Estimated by a model fitted to DFT

* bixbyite In2O3, complex of Zn at the In position and an O vacancy: surrogate HSE06 E_b for neutral pair from neutral constituents (positive = bound) 3.15 eV